Estimates, from a fitted model

For each compound: ML-estimated volume per atom [Å³]; ML-estimated bulk modulus [GPa]
ZnKTeHO₅ 12.82 60
WO₂.₉Se₀.₁ 14.28 97
EuKSiSe₄ 28.1 25.8
MnBP2H4NO8 9.85 56
Ti4Fe3Ir0.92Rh0.08 13.67 178
GaIrHf 16.75 186
B₂CNi₂Sm 11.14 184
CrO2F6 [Ia-3] 13.57 11.2
H₃Cl₆SBrN₂ 20.0 9.2
Sc₃PrN₄O₁₂ 12.86 69
MoTmO₄I [C2/m] 18.19 58
Pt₄Zn₈Gd₁₆Ba₁₇O₅₇ 14.98 126
Au₅Ag 16.93 159
RuH₁₂C₄O 8.76 11.1
MgHoGe [P6̄2m] 21.9 71
BaHfSiO5 14.30 103
HgH₁₀C₄S₂I₂O₂ [Pbcn] 14.81 10.2
TbLiSe₃O₈ [P1̄] 14.28 44.0
AlNaRb₂Cl₆ 26.3 23.2
Bi₅AuLi₆NiN₃O [P2₁/c] 17.70 52
Sn₂B₆H₁₆Se₅S₂ 14.40 13.1
PtRb₂Br₆ 31.6 13.9
GaSmO₃ 11.34 185
Ag₃AlCa₃Sb₄ [P6₃mc] 25.4 49.9
Li₂Sb₂S₅ 22.0 28.6
Ge₁₆H₁₂N₁₆Na₇O₆Pt₄ 13.82 47.8
Er7Mn3Ce2Ag9 22.9 71
Cs4TiSe4 40.4 14.5
Y₄SbH₉C₄ [P1̄] 11.79 52
As₄K₂O₂₀S₃ 13.21 45.0
ErH₇SC₆Cl₄ 14.97 11.4
ZrH₄Ir₃N₂Cl₃ 14.69 51